Machine-learning estimates, not calculations

θ-alumina, diffusion of the C_O-v_O complex, charge state +2
functional: ML-estimated r²SCAN
migration barrier: 2.53 eV